Estimates for ideal, clean interfaces

Compound  Functional  Remark  Work of separation [J/m²]
C49 ZrSi2(010)/orthorhombic Ag2O3(010) interface  ML-predicted r2SCAN+rVV10  this method failed a lab check: work of separation  9.94
cubic TiN(100)/cubic PbTe(100) interface  ML-predicted r2SCAN+rVV10  this method failed a lab check: work of separation  0.63